Values estimated by a neural network (not simulated directly)

cubic ZnSe(110)/orthorhombic Sc₂S₃(001) stack; ML-r2SCAN+rVV10 with HSE06 band edges; hole barrier from ZnSe into Sc₂S₃ 0.41 eV
monoclinic SrGeO₃(10-1)/tetragonal WO₃(001) stack; ML-r2SCAN+rVV10 with HSE06 band edges; hole barrier from SrGeO₃ into WO₃ -0.21 eV